Machine-learning estimates, not calculations

formula	theory	remark	ideal work of separation [J/m^2]
P4/mmm FePt(001) on R-3 Pd20Te7(11-20)	ML-predicted r²SCAN+rVV10	-	3.4
Sr4As2O(001) on ZnSb2O6(100)	ML-predicted r²SCAN+rVV10	-	1.3
Zr3AlN(021) on Nb2Se(001)	ML-predicted r²SCAN+rVV10	-	2.3
CuPd(110) on a LiTaO3(10−10) (lithium niobate structure) substrate	ML-predicted r²SCAN+rVV10	this method failed a lab check: a work of adhesion's change between two substrates	1